Machine-learning estimates, not calculations

cubic BaMoO3(110)/orthorhombic LiC(101) junction by ML-estimated r2SCAN+rVV10 (remark: this method failed a lab check: work of separation) -> interfacial work of separation 0.6 J m-2
monoclinic Nb6C5(110)/rhombohedral Sb2TeSe2(0001) junction by ML-estimated r2SCAN+rVV10 (remark: this method failed a lab check: work of separation) -> interfacial work of separation 1.69 J m-2
cubic RuGe(100)/tetragonal Ca2ZnN2(001) junction by ML-estimated r2SCAN+rVV10 -> interfacial work of separation 1.86 J m-2
tetragonal trinickel phosphide (110)/matlockite-type lead fluorobromide (001) junction by ML-estimated r2SCAN+rVV10 (remark: this method failed a lab check: work of separation) -> interfacial work of separation 0.49 J m-2
rhombohedral nickel(II) sulfide (10-11)/cubic strontium zirconate (100) junction by ML-estimated r2SCAN+rVV10 (remark: this method failed a lab check: work of separation) -> interfacial work of separation 0.76 J m-2
hexagonal chromium aluminum carbide (10-10)/orthorhombic chrome carbide (101) junction by ML-estimated r2SCAN+rVV10 -> interfacial work of separation 4.54 J m-2
cubic LaRh2(111)/orthorhombic scandium monogermanide (010) junction by ML-estimated r2SCAN+rVV10 -> interfacial work of separation 2.14 J m-2
rhombohedral manganese titanate (10-14)/tetragonal CuBSe2(101) junction by ML-estimated r2SCAN+rVV10 -> interfacial work of separation 0.72 J m-2
P4/mcc TaTe4(100) on I4/m Nb4N5(001) by ML-estimated r2SCAN+rVV10 -> interfacial work of separation 0.89 J m-2
cubic barium selenide (100)/trigonal thulium oxysulfide (0001) junction by ML-estimated r2SCAN+rVV10 -> interfacial work of separation 0.48 J m-2
tetragonal Zr3Ge(100)/tetragonal tin monoxide (001) junction by ML-estimated r2SCAN+rVV10 (remark: this method failed a lab check: work of separation) -> interfacial work of separation 1.58 J m-2
hexagonal Zr5Si3(10-10)/cubic calcium(100) junction by ML-estimated r2SCAN+rVV10 -> interfacial work of separation 1.8 J m-2
Fm-3m Fe3Al(100) on Pm-3m RbMnF3(100) by ML-estimated r2SCAN+rVV10 (remark: this method failed a lab check: work of separation) -> interfacial work of separation 1.8 J m-2
I4/mmm VNi3(001) on R32 Ni3S2(10-11) by ML-estimated r2SCAN+rVV10 -> interfacial work of separation 3.39 J m-2
bcc cesium(110)/body-centered tetragonal indium(001) junction by ML-estimated r2SCAN+rVV10 -> interfacial work of separation 0.68 J m-2
MAX-phase V2GaC(0001)/monoclinic niobium diarsenide (10-1) junction by ML-estimated r2SCAN+rVV10 -> interfacial work of separation 3.35 J m-2
cubic scandium arsenide (100)/kesterite CZTS(100) junction by ML-estimated r2SCAN+rVV10 (remark: this method failed a lab check: work of separation) -> interfacial work of separation 0.73 J m-2
L12 VIr3(110)/rutile ruthenium dioxide (100) junction by ML-estimated r2SCAN+rVV10 -> interfacial work of separation 3.46 J m-2
cubic erbium antimonide (100)/defect chalcopyrite zinc aluminum telluride (100) junction by ML-estimated r2SCAN+rVV10 (remark: this method failed a lab check: work of separation) -> interfacial work of separation 0.37 J m-2
zirconium silicate (100)–palladium(111) interface by ML-estimated r2SCAN+rVV10 (remark: this method failed a lab check: a work of adhesion's change between two substrates) -> interfacial work of separation 1 J m-2
P63/mmc AuSn(10-11) on P4/mbm Ta3B2(110) by ML-estimated r2SCAN+rVV10 -> interfacial work of separation 3.14 J m-2
trigonal germanium dioxide (01-11)/antifluorite potassium telluride (110) junction by ML-estimated r2SCAN+rVV10 -> interfacial work of separation 1.24 J m-2
orthorhombic ruthenium diantimonide (010)/spinel magnesium orthogermanate (111) junction by ML-estimated r2SCAN+rVV10 -> interfacial work of separation 1.76 J m-2
hexagonal zirconium(10-11)/monoclinic Pt3Si(11-1) junction by ML-estimated r2SCAN+rVV10 -> interfacial work of separation 4.94 J m-2
P-62m Pd2Ge(11-21) on Pmmn Ag3Sn(021) by ML-estimated r2SCAN+rVV10 -> interfacial work of separation 2.05 J m-2
Pmmn Cu3Ge(001) on Fd-3m ZrW2(100) by ML-estimated r2SCAN+rVV10 -> interfacial work of separation 3.76 J m-2
antimony trioxide (100)–ruthenium aluminide (110) interface by ML-estimated r2SCAN+rVV10 (remark: this method failed a lab check: a work of adhesion's change between two substrates) -> interfacial work of separation 0.81 J m-2
orthorhombic YGe3(021)/cubic gallium arsenide (110) junction by ML-estimated r2SCAN+rVV10 (remark: this method failed a lab check: work of separation) -> interfacial work of separation 1.15 J m-2
bcc vanadium(110)/cubic indium antimonide (110) junction by ML-estimated r2SCAN+rVV10 (remark: this method failed a lab check: work of separation) -> interfacial work of separation 2.19 J m-2
cubic LaRh2(100)/antiperovskite K3OI(100) junction by ML-estimated r2SCAN+rVV10 (remark: this method failed a lab check: work of separation) -> interfacial work of separation 1.73 J m-2
calcium oxide (110)–strontium(001) interface by ML-estimated r2SCAN+rVV10 (remark: this method failed a lab check: a work of adhesion's change between two substrates) -> interfacial work of separation 1.1 J m-2
antifluorite diiridium phosphide (111)/rhombohedral germanium telluride (11-20) junction by ML-estimated r2SCAN+rVV10 (remark: this method failed a lab check: work of separation) -> interfacial work of separation 1.99 J m-2